Task: estimate the ML-HSE06 result for orthorhombic Hf3SiTe4O20 (space group P2221, No. 17).
Answer: optical dielectric constant 3.40